Q: What does ML-r2SCAN give for Co₈N₄Th₂Zr (Fddd)?
A: The rigidity modulus is 81 GPa.

Task: estimate the ML-r2SCAN result for Ca₂ClN (R3̄m).
Answer: hole mass 7.4 m0

Task: estimate the ML-r²SCAN+rVV10 result for amorphous C73H27 at 2.478 g/cm³ (remark: a learned potential made the glass).
Answer: formation energy per atom (E_form) 0.36 eV/atom

Q: What does ML-r2SCAN give for GaNaO₄Si(101̄4) (R3) (from the bulk band edges)?
A: The valence band maximum below the vacuum level is 7.52 eV.

Q: What does ML-r²SCAN+rVV10 give for a-Hf₀.₅₄Ti₀.₃₂Ba₀.₀₉Si₀.₀₅O₀.₃₆N₁.₀₃ (remark: a learned potential made the glass)?
A: The formation energy per atom (E_form) is -2.14 eV/atom.

Q: What does ML-r²SCAN+rVV10 with HSE06 band edges give for I4/mcm W5Si3(110) on P-3m1 Nd2O2S(0001) (remark: this method failed a lab check; 4f levels left out)?
A: The n-type Schottky barrier height is 1.16 eV.

Q: What does ML-PBE0 give for O₇Ra₃Ti₂ (I4/mmm)?
A: The static k value is 86.

Task: estimate the ML-r2SCAN result for Sr2Rh4GaGe3 (P1).
Answer: E_form -0.77 eV/atom

Q: What does ML-r2SCAN give for InK₃O₃ (P6₃/mmc) (temp. 300 K)?
A: The kL (no isotope scattering) is 1.86 W/(m K).

Q: What does ML-BEEF-vdW, on RPBE's structures give for CoNiSi₂Sr(211) (I4̄m2)?
A: The ΔE_ads of S* (DFT, BEEF-vdW) is -2.12 eV.

Task: estimate the ML-r2SCAN result for neutral V_Zn in AlIr₂Zn (P4/mmm) (Zn-rich regime).
Answer: E_f 2.40 eV

Task: estimate the ML-r2SCAN result for a-(Ta₂O₅)₀.₃₃₃(TeO₂)₀.₃₁₂(HfO₂)₀.₂₇(La₂O₃)₀.₀₈₅ (remark: a learned potential made the glass).
Answer: static relative permittivity 18.8

Task: estimate the ML-r²SCAN+rVV10 result for monolayer antimonene on Cu(110).
Answer: unrelaxed separation energy per unit area 1.31 J/m^2

Task: estimate the ML-r²SCAN+rVV10 result for NaBr(110) (Fm3̄m) deposited on ZrO₂(100) (Pca2₁) (remark: this method failed a lab check).
Answer: work of interfacial separation 0.61 J/m^2

Task: estimate the ML-r2SCAN result for Ag₃AlMg₂ (P6₃/mmc).
Answer: bulk modulus 83 GPa

Q: What does ML-r²SCAN+rVV10 give for amorphous In55Hf19Zn18Sn8 oxide (remark: a learned potential made the glass)?
A: The elastic modulus (E) is 113 GPa.